Estimates for ideal, clean interfaces

- VNi3 (001) (I4/mmm)/aluminum fluoride (01-12) (R-3c) interface: ML-r2SCAN+rVV10 (remark: this method failed a lab check: work of separation) work of separation 0.76 J/m2
- MnGa (001) (P4/mmm)/AgScSe2 (10-12) (P-3m1) interface: ML-r2SCAN+rVV10 (remark: this method failed a lab check: work of separation) work of separation 1.82 J/m2
- IrGe (011) (Pnma)/lanthanum (100) (Fm-3m) interface: ML-r2SCAN+rVV10 work of separation 3.5 J/m2
- nickel monoboride (111) (Cmcm)/NbRu (101) (P4/mmm) interface: ML-r2SCAN+rVV10 work of separation 4.51 J/m2
- tantalum nitride (10-11) (P-6m2)/silver gallium sulfide (101) (I-42d) interface: ML-r2SCAN+rVV10 (remark: this method failed a lab check: work of separation) work of separation 2.76 J/m2
- interface between cobalt (0001) and boron oxide (01−11): ML-r2SCAN+rVV10 (remark: this method failed a lab check: a work of adhesion's change between two substrates) work of separation 0.57 J/m2
- zirconium disilicide (021) (Cmcm)/strontium (0001) (P63/mmc) interface: ML-r2SCAN+rVV10 work of separation 1.94 J/m2
- niobium carbide (100) (Fm-3m)/magnesium (0001) (P63/mmc) interface: ML-r2SCAN+rVV10 work of separation 1.54 J/m2
- sodium yttrium sulfide (0001) (R-3m)/palladium thiophosphate (0001) (P-3m1) interface: ML-r2SCAN+rVV10 work of separation 0.27 J/m2
- cesium fluoride (100) (Fm-3m)/YCuO2 (11-20) (P63/mmc) interface: ML-r2SCAN+rVV10 work of separation 0.91 J/m2
- P4/mmm NbIr(101) on Pm-3n Nb3Sn(111): ML-r2SCAN+rVV10 work of separation 4.03 J/m2
- Cmcm NiB(010) on Fd-3m MgAl2O4(100): ML-r2SCAN+rVV10 (remark: this method failed a lab check: work of separation) work of separation 0.93 J/m2
- interface between rhenium (0001) and Sn-ended titanium tin carbide (0001): ML-r2SCAN+rVV10 (remark: this method has passed no lab check, and failed one on pairs that react) work of separation 3.36 J/m2
- P4/mmm Ba2Nb5O9(001) on P-6m2 WC(11-20): ML-r2SCAN+rVV10 work of separation 2.01 J/m2
- Fm-3m PaN(111) on Pm-3m Cu3Au(111): ML-r2SCAN+rVV10 work of separation 3.36 J/m2
- Pt3Ge (101) (I4/mcm)/thorium monotelluride (110) (Pm-3m) interface: ML-r2SCAN+rVV10 work of separation 2.9 J/m2
- germanium telluride (110) (Fm-3m)/lanthanum oxybromide (001) (P4/nmm) interface: ML-r2SCAN+rVV10 work of separation 0.3 J/m2
- ruthenium aluminide (110) (Pm-3m)/magnesium silicide (110) (Fm-3m) interface: ML-r2SCAN+rVV10 (remark: this method failed a lab check: work of separation) work of separation 2.68 J/m2
- lanthanum monotelluride (100) (Fm-3m)/IrGe4 (10-11) (P3121) interface: ML-r2SCAN+rVV10 work of separation 1.63 J/m2
- titanium (0001) (P63/mmc)/sodium bifluoride (11-20) (R-3m) interface: ML-r2SCAN+rVV10 (remark: this method failed a lab check: work of separation) work of separation 0.91 J/m2
- thorium tetrachloride (100) (I41/amd)/Cu2CdSnTe4 (101) (I-42m) interface: ML-r2SCAN+rVV10 work of separation 0.22 J/m2
- titanium aluminide (001) (P4/mmm)/cadmium chloride (0001) (R-3m) interface: ML-r2SCAN+rVV10 (remark: this method failed a lab check: work of separation) work of separation 2.05 J/m2
- germanium (111) (Fd-3m)/KDyS2 (0001) (R-3m) interface: ML-r2SCAN+rVV10 work of separation 0.33 J/m2
- interface between ruthenium aluminide (110) and diniobium carbide (01−12): ML-r2SCAN+rVV10 (remark: this method has passed no lab check, and failed one on pairs that react) work of separation 3.77 J/m2
- TiGa3 (001) (I4/mmm)/Hf3Ge (100) (P42/n) interface: ML-r2SCAN+rVV10 work of separation 3.25 J/m2
- C2/m In2Ge2O7(110) on Fm-3m NiO(100): ML-r2SCAN+rVV10 work of separation 0.99 J/m2
- tungsten disilicide (001) (I4/mmm)/nickel ditelluride (0001) (P-3m1) interface: ML-r2SCAN+rVV10 work of separation 1.19 J/m2
- barium titanate (110) (P4mm)/AlInP2 (100) (P-4m2) [zincblende (110)] interface: ML-r2SCAN+rVV10 work of separation 1.75 J/m2
- niobium diselenide (0001) (P63/mmc)/indium (101) (I4/mmm) interface: ML-r2SCAN+rVV10 work of separation 0.93 J/m2
- indium (001) (I4/mmm)/molybdenum disulfide (0001) (R3m) interface: ML-r2SCAN+rVV10 (remark: this method failed a lab check: work of separation) work of separation 0.39 J/m2
- Pa-3 PtP2(100) on P4/nmm ThOTe(001): ML-r2SCAN+rVV10 work of separation 1.01 J/m2
- strontium (10-11) (P63/mmc)/Ni2In3 (10-10) (P-3m1) interface: ML-r2SCAN+rVV10 work of separation 1.94 J/m2